Machine-learning estimates for materials that may not exist (not calculations)

ML-r2SCAN run on ZnGaAsTe (P-1) finished: E_f = -0.4 eV per atom
ML-r²SCAN with HSE06's shift run on glassy Ta2O5-PbO (molar ratio 56.2:43.8) (remark: a learned potential made the glass; this method failed a lab check) finished: estimated optical band gap Eg from the Tauc plot = 4.3 eV
ML-r²SCAN, quasi-harmonic to first order run on Ti4Ta2C5 (C2/m) finished: mean linear thermal expansion coefficient at 300 K from r2SCAN = 5 ppm/°C
ML-HSE06 with spin–orbit coupling run on Zn0.125Cd0.875S0.25Se0.75/Al0.9375Ga0.0625Sb on GaSb(001) (remark: this method failed a lab check) finished: ΔEv (Zn0.125Cd0.875S0.25Se0.75 relative to Al0.9375Ga0.0625Sb) = -1.2 eV
ML-r²SCAN+rVV10 run on glassy Si43Te32Ca25 (remark: a learned potential made the glass) finished: mass density = 3.6 g/cm^3
ML-r²SCAN+rVV10 run on tetragonal SrWO4 (001) on hexagonal Mg (0001) (remark: this method failed a lab check) finished: separation work = 0.7 J/m^2
ML-r2SCAN run on glassy Y2O3-TiO2-La2O3-Al2O3 (molar ratio 32.8:40:16.8:10.4) (remark: a learned potential made the glass) finished: zero-frequency dielectric constant = 20
ML-r²SCAN and r²SCAN+rVV10 run on Zn2Pd2W3MoS16 (Cmm2) finished: high-frequency dielectric constant = 5.5
ML-r²SCAN+rVV10 with HSE06 band edges run on Os (0001)/orthorhombic perovskite-type NaTaO3 (120) finished: n-type SBH = 0.7 eV
ML-r²SCAN with HSE06 band edges run on LaNi3 on an AlAs (001) substrate (remark: this method failed a lab check) finished: n-type SBH = 0.5 eV
ML-r2SCAN run on Ti2VIn (Fm-3m) finished: plasma frequency ωp = 2.5 eV
ML-r²SCAN with HSE06 band edges run on Y2MoO6 (I41/acd), O_i (remark: further charges may be stable) finished: (+1/0) thermodynamic transition level above the valence band edge = 1.0 eV
ML-r2SCAN run on GaGeH3CO3 (P-1) finished: bulk modulus B0 = 22 GPa
ML-r2SCAN run on ZnSIBr (P-1) finished: average electron effective mass = 2.2 m₀
ML-r²SCAN+rVV10 with HSE06 band edges run on face-centered cubic Ac (110)/cubic BaF2 (110) contact, fit 2 (remark: this method failed a lab check) finished: n-type SBH = 1.2 eV
ML-r2SCAN run on AlTa3(PO4)6 (R3) finished: shear elastic modulus = 50 GPa